Estimates from a network trained on simulations for possibly hypothetical materials:

Mg14CdAl in P-6m2 was studied in ML-DFT-r2SCAN, where its reflectance at 633 nm equals 89.7 %. Within ML-DFT-r2SCAN, Ni₅OsZn₆ in Cmmm is found to have a reflectance at 633 nm of 61.3 %. MoAu₂Ag in P4/mmm was studied in ML-DFT-r2SCAN, where its reflectance at 633 nm equals 62.7 %. Within ML-DFT-r2SCAN, YbYHf₂Sc₂Ga₄Rh₂ in Amm2 is found to have a reflectance at 633 nm of 54.8 %. Within ML-DFT-r2SCAN, Ca₂BaSbN in P4/mmm is found to have a reflectance at 633 nm of 27.5 %. Hf8RhPd3 in P4/mmm was studied in ML-DFT-r2SCAN, where its reflectance at 633 nm equals 55.7 %. Within ML-DFT-r2SCAN, InFe₇Cu₇NiPt₁₆ in R3̄m is found to have a reflectance at 633 nm of 62.3 %. NiTi₂S₄ in Fd3̄m was studied in ML-DFT-r2SCAN, where its reflectance at 633 nm equals 42.3 %.